Estimates for ideal, clean interfaces

We ran ML-estimated r2SCAN+rVV10 on PtAl (110) on top of Rh (110) and found that its ideal work of separation (W_sep) is 4.75 J/m^2.

We ran ML-estimated r2SCAN+rVV10 on K (110)/LiGaO2 (100) (remark: this method failed a lab check: a work of adhesion's change between two substrates) and found that its separation work is 1.14 J/m^2.

We ran ML-estimated r2SCAN+rVV10 on RuAl2 (111) on top of CaCO3 (0001) and found that its ideal work of separation (W_sep) is 0.83 J/m^2.

We ran ML-estimated r2SCAN+rVV10 on Fd-3m LaNi2(100) on Immm Nb3B4(001) and found that its ideal work of separation (W_sep) is 3.54 J/m^2.

We ran ML-estimated r2SCAN+rVV10 on TaAs (101) on top of MoSi2 (110) and found that its ideal work of separation (W_sep) is 2.76 J/m^2.

We ran ML-estimated r2SCAN+rVV10 on TiSi (110) on top of LuRh2 (100) and found that its ideal work of separation (W_sep) is 3.65 J/m^2.

We ran ML-estimated r2SCAN+rVV10 on Al (100) on top of PtGe (101) and found that its ideal work of separation (W_sep) is 2.61 J/m^2.

We ran ML-estimated r2SCAN+rVV10 on ErSb (100) on top of RbGeI3 (100) (remark: this method failed a lab check: work of separation) and found that its ideal work of separation (W_sep) is 0.51 J/m^2.

When Fm-3m AcH2(111) on Fm-3m La(111) is calculated with ML-estimated r2SCAN+rVV10, the ideal work of separation (W_sep) is 1.47 J/m^2.

We ran ML-estimated r2SCAN+rVV10 on ThSe (100) on top of ZrGe2 (010) and found that its ideal work of separation (W_sep) is 2.22 J/m^2.

When CuPd (110)/C-terminated WC (0001) is calculated with ML-estimated r2SCAN+rVV10 (remark: this method has passed no lab check, and failed one on pairs that react), the separation work is 4.38 J/m^2.

When Pm-3m VTc(111) on Pm-3m HoHg(100) is calculated with ML-estimated r2SCAN+rVV10, the ideal work of separation (W_sep) is 3.73 J/m^2.

When hexagonal Co (0001) on top of BaAu2P4 (011) is calculated with ML-estimated r2SCAN+rVV10 (remark: this method failed a lab check: work of separation), the ideal work of separation (W_sep) is 2.09 J/m^2.

We ran ML-estimated r2SCAN+rVV10 on SrSe (100) on top of ferroelectric orthorhombic HfO2 (100) and found that its ideal work of separation (W_sep) is 0.77 J/m^2.

When ScPt (111) on top of Mg2Sn (111) is calculated with ML-estimated r2SCAN+rVV10 (remark: this method failed a lab check: work of separation), the ideal work of separation (W_sep) is 2.24 J/m^2.

When P63/mmc Os(10-10) on Fm-3m LaS(100) is calculated with ML-estimated r2SCAN+rVV10, the ideal work of separation (W_sep) is 3.1 J/m^2.

We ran ML-estimated r2SCAN+rVV10 on R-3m Bi(01-12) on C2/c YNbO4(010) (remark: this method failed a lab check: work of separation) and found that its ideal work of separation (W_sep) is 0.28 J/m^2.

We ran ML-estimated r2SCAN+rVV10 on TaIrTe4 (001) on top of LaRh (010) and found that its ideal work of separation (W_sep) is 1.24 J/m^2.

We ran ML-estimated r2SCAN+rVV10 on P42/mnm RuO2(110) on P-3m1 Sm2O2S(01-11) (remark: this method failed a lab check: work of separation) and found that its ideal work of separation (W_sep) is 1.61 J/m^2.

We ran ML-estimated r2SCAN+rVV10 on Pm-3m FeRh(110) on Fm-3m Au(111) and found that its ideal work of separation (W_sep) is 3.01 J/m^2.

When AuSn (10-10) on top of Hf (0001) is calculated with ML-estimated r2SCAN+rVV10, the ideal work of separation (W_sep) is 3.04 J/m^2.

When MgPd (111) on top of K2SnCl6 (111) is calculated with ML-estimated r2SCAN+rVV10 (remark: this method failed a lab check: work of separation), the ideal work of separation (W_sep) is 1.33 J/m^2.

We ran ML-estimated r2SCAN+rVV10 on Al3Sc(111) on Li2O(111) (antifluorite structure) (remark: this method failed a lab check: a work of adhesion's change between two substrates) and found that its separation work is 0.57 J/m^2.

When Rh2O3 (100) on top of Cr2O3 (01-12) is calculated with ML-estimated r2SCAN+rVV10, the ideal work of separation (W_sep) is 3.62 J/m^2.

We ran ML-estimated r2SCAN+rVV10 on TiIr3 (110) on top of CuRhO2 (10-14) (remark: this method failed a lab check: work of separation) and found that its ideal work of separation (W_sep) is 3.34 J/m^2.

We ran ML-estimated r2SCAN+rVV10 on ThTe (110) on top of SrN2O6 (110) (remark: this method failed a lab check: work of separation) and found that its ideal work of separation (W_sep) is 2.35 J/m^2.

When P4/mbm Hf3Si2(100) on P63/mmc Mg(10-10) is calculated with ML-estimated r2SCAN+rVV10, the ideal work of separation (W_sep) is 2.13 J/m^2.

When Hf5Al3N (10-10) on top of Ru (10-10) is calculated with ML-estimated r2SCAN+rVV10, the ideal work of separation (W_sep) is 5.06 J/m^2.

When P63/mmc Os(0001) on P63/mmc MnAs(10-10) is calculated with ML-estimated r2SCAN+rVV10, the ideal work of separation (W_sep) is 2.99 J/m^2.

When ZrMo2 (100) on top of RbLaO2 (10-14) is calculated with ML-estimated r2SCAN+rVV10 (remark: this method failed a lab check: work of separation), the ideal work of separation (W_sep) is 1.46 J/m^2.

We ran ML-estimated r2SCAN+rVV10 on Fm-3m Cu(100) on C2/m As2Te3(201) (remark: this method failed a lab check: work of separation) and found that its ideal work of separation (W_sep) is 1.4 J/m^2.

We ran ML-estimated r2SCAN+rVV10 on Fm-3m TiN(100) on I4/mcm CsN3(112) (remark: this method failed a lab check: work of separation) and found that its ideal work of separation (W_sep) is 1.12 J/m^2.